{"compound": "KNbO3/Sr0.5Pb0.5HfO3 interface on PbZr0.75Sn0.25O3(001)", "method": "an ML model of a dielectric-dependent hybrid with spin–orbit coupling", "remark": "this method failed a lab check", "conduction band step from KNbO3 to Sr0.5Pb0.5HfO3 [eV]": 2.1}
{"compound": "β-AlIn0.25Ga0.75O3/β-Al0.75In0.5Ga0.75O3 interface on β-In0.25Ga1.75O3(010)", "method": "an ML model of a dielectric-dependent hybrid with spin–orbit coupling", "remark": "this method failed a lab check", "conduction band step from β-AlIn0.25Ga0.75O3 to β-Al0.75In0.5Ga0.75O3 [eV]": -0.6}
{"compound": "SrHf0.5Ti0.5O3/CaZrO3 interface on Sr0.5Ca0.5Zr0.5Sn0.5O3(001)", "method": "an ML model of a dielectric-dependent hybrid with spin–orbit coupling", "remark": "this method failed a lab check", "conduction band step from SrHf0.5Ti0.5O3 to CaZrO3 [eV]": 1.2}
{"compound": "LaScO3/LaYO3 on Ba0.5Pb0.5Sn0.5Ti0.5O3(001)", "method": "an ML model of a dielectric-dependent hybrid with spin–orbit coupling", "remark": "this method failed a lab check", "conduction band step from LaScO3 to LaYO3 [eV]": 0.6}
{"compound": "Y0.5Bi0.5ScO3/BiGaO3 interface on Sr0.5Ca0.5Zr0.5Ti0.5O3(001)", "method": "an ML model of a dielectric-dependent hybrid with spin–orbit coupling", "remark": "this method failed a lab check", "conduction band step from Y0.5Bi0.5ScO3 to BiGaO3 [eV]": -1.0}
{"compound": "PbZrO3/LaAl0.5Ga0.5O3 interface on GdScO3(001)", "method": "an ML model of a dielectric-dependent hybrid with spin–orbit coupling", "remark": "this method failed a lab check", "conduction band step from PbZrO3 to LaAl0.5Ga0.5O3 [eV]": 1.4}
{"compound": "β-(Al0.75Ga0.25)2O3/β-Al0.25In0.5Ga1.25O3 interface on β-Ga2O3(010)", "method": "an ML model of a dielectric-dependent hybrid with spin–orbit coupling", "remark": "this method failed a lab check", "conduction band step from β-Al1.5Ga0.5O3 to β-Al0.25In0.5Ga1.25O3 [eV]": -1.8}
{"compound": "SrHfO3/LaSc0.75Lu0.25O3 interface on LaScO3(001)", "method": "an ML model of a dielectric-dependent hybrid with spin–orbit coupling", "remark": "this method failed a lab check", "conduction band step from SrHfO3 to LaSc0.75Lu0.25O3 [eV]": 0.5}
{"compound": "NaTa0.25Sb0.75O3/LaGaO3 interface on LaAl0.75Ga0.25O3(001)", "method": "an ML model of a dielectric-dependent hybrid with spin–orbit coupling", "remark": "this method failed a lab check", "conduction band step from NaTa0.25Sb0.75O3 to LaGaO3 [eV]": 1.8}
{"compound": "β-(Al0.75In0.25)2O3/β-Al0.25In0.25Ga1.5O3 interface on β-Al0.25In0.5Ga1.25O3(010)", "method": "an ML model of a dielectric-dependent hybrid with spin–orbit coupling", "remark": "this method failed a lab check", "conduction band step from β-Al1.5In0.5O3 to β-Al0.25In0.25Ga1.5O3 [eV]": -0.8}
{"compound": "Sr0.5Pb0.5Zr0.75Hf0.25O3/SrSnO3 interface on SrTiO3(001)", "method": "an ML model of a dielectric-dependent hybrid with spin–orbit coupling", "remark": "this method failed a lab check", "conduction band step from Sr0.5Pb0.5Zr0.75Hf0.25O3 to SrSnO3 [eV]": -1.0}
{"compound": "β-AlIn0.25Ga0.75O3/β-AlGaO3 interface on β-Ga2O3(001)", "method": "an ML model of a dielectric-dependent hybrid with spin–orbit coupling", "remark": "this method failed a lab check", "conduction band step from β-AlIn0.25Ga0.75O3 to β-AlGaO3 [eV]": 0.4}
{"compound": "PbTiO3/Ba0.5Sr0.5TiO3 interface on CaZr0.5Ge0.5O3(001)", "method": "an ML model of a dielectric-dependent hybrid with spin–orbit coupling", "remark": "this method failed a lab check", "conduction band step from PbTiO3 to Ba0.5Sr0.5TiO3 [eV]": 0.1}
{"compound": "β-Al0.5In0.5GaO3/β-Ga2O3 interface on β-Al0.5In0.25Ga1.25O3(010)", "method": "an ML model of a dielectric-dependent hybrid with spin–orbit coupling", "remark": "this method failed a lab check", "conduction band step from β-Al0.5In0.5GaO3 to β-Ga2O3 [eV]": 0.1}
{"compound": "β-Al1.25Ga0.75O3/β-Al0.5In0.25Ga1.25O3 on β-AlIn0.25Ga0.75O3(−201)", "method": "an ML model of a dielectric-dependent hybrid with spin–orbit coupling", "remark": "this method failed a lab check", "conduction band step from β-Al1.25Ga0.75O3 to β-Al0.5In0.25Ga1.25O3 [eV]": -0.8}
{"compound": "La0.5Y0.5ScO3/LaGaO3 on SrHf0.5Ti0.5O3(001)", "method": "an ML model of a dielectric-dependent hybrid with spin–orbit coupling", "remark": "this method failed a lab check", "conduction band step from La0.5Y0.5ScO3 to LaGaO3 [eV]": -0.8}
{"compound": "BiGaO3/PbTi0.75Ge0.25O3 interface on LSAT(001)", "method": "an ML model of a dielectric-dependent hybrid with spin–orbit coupling", "remark": "this method failed a lab check", "conduction band step from BiGaO3 to PbTi0.75Ge0.25O3 [eV]": -0.6}
{"compound": "KSbO3/Ca0.5Pb0.5HfO3 interface on SrZrO3(001)", "method": "an ML model of a dielectric-dependent hybrid with spin–orbit coupling", "remark": "this method failed a lab check", "conduction band step from KSbO3 to Ca0.5Pb0.5HfO3 [eV]": 3.9}
{"compound": "PbSnO3/BiSc0.75In0.25O3 interface on SrTiO3(001)", "method": "an ML model of a dielectric-dependent hybrid with spin–orbit coupling", "remark": "this method failed a lab check", "conduction band step from PbSnO3 to BiSc0.75In0.25O3 [eV]": 0.7}
{"compound": "AgTaO3/Ba0.5Pb0.5TiO3 interface on CaSnO3(001)", "method": "an ML model of a dielectric-dependent hybrid with spin–orbit coupling", "remark": "this method failed a lab check", "conduction band step from AgTaO3 to Ba0.5Pb0.5TiO3 [eV]": -0.4}
{"compound": "LaGaO3/YInO3 interface on NaNbO3(001)", "method": "an ML model of a dielectric-dependent hybrid with spin–orbit coupling", "remark": "this method failed a lab check", "conduction band step from LaGaO3 to YInO3 [eV]": -0.6}
{"compound": "La0.5Bi0.5Ga0.5In0.5O3/KTaO3 interface on PrScO3(001)", "method": "an ML model of a dielectric-dependent hybrid with spin–orbit coupling", "remark": "this method failed a lab check", "conduction band step from La0.5Bi0.5Ga0.5In0.5O3 to KTaO3 [eV]": -0.9}
{"compound": "Y0.5Bi0.5Al0.25In0.75O3/KTaO3 interface on LaScO3(001)", "method": "an ML model of a dielectric-dependent hybrid with spin–orbit coupling", "remark": "this method failed a lab check", "conduction band step from Y0.5Bi0.5Al0.25In0.75O3 to KTaO3 [eV]": -1.1}
{"compound": "β-Ga2O3/β-(Al0.625Ga0.375)2O3 interface on β-Al0.75In0.25GaO3(001)", "method": "an ML model of a dielectric-dependent hybrid with spin–orbit coupling", "remark": "this method failed a lab check", "conduction band step from β-Ga2O3 to β-Al1.25Ga0.75O3 [eV]": 1.1}